Values estimated by a neural network for known or invented materials:

At the ML-PBEsol+U level, Mn2Ag5F12 in C2/m shows a low-frequency dielectric constant of 8.